Estimated by a model fitted to DFT

* P-3m1 PtSe2(0001) on R-3m PtCoO2(01-12): ML-r²SCAN+rVV10 work of separation 1 J/m²
* BaAg₅(11-21) covered by Ir(111): ML-r²SCAN+rVV10 work of separation 2.77 J/m²
* tetragonal GeO₂(100) covered by Ti₃AlN(100): ML-r²SCAN+rVV10 (remark: this method failed a lab check: work of separation) work of separation 4.16 J/m²
* Ni₃P(110) covered by ErAs(100): ML-r²SCAN+rVV10 work of separation 1.98 J/m²